Values estimated by a neural network for known or invented materials (not simulated directly).

LaIr$_{3}$Cu$_{2}$ (P6/mmm, no. 191) | ML-r2SCAN | incompressibility 194 GPa
YIn$_{3}$ (Pm$\bar{3}$m, no. 221) | ML-r2SCAN | incompressibility 61 GPa
Ba$_{7}$EuZr$_{2}$Mo$_{6}$O$_{24}$ (R3m, no. 160) | ML-r2SCAN | incompressibility 167 GPa
Sr$_{2}$Fe$_{4}$Cl$_{4}$O$_{7}$ (P2$_{1}$/c, no. 14) | ML-r²SCAN+U | incompressibility 64 GPa
Na$_{10}$Ca$_{2}$Ir$_{3}$N$_{5}$ (R3m, no. 160) | ML-r2SCAN | incompressibility 33.2 GPa
Mn$_{2}$Te (P4/nmm, no. 129) | ML-PBEsol | incompressibility 53 GPa
NaHf$_{20}$Al$_{5}$Te$_{10}$ (P4/m, no. 83) | ML-r²SCAN+rVV10 | incompressibility 60 GPa
GaGe$_{2}$As (Pmn2$_{1}$, no. 31) | ML-r2SCAN | incompressibility 70 GPa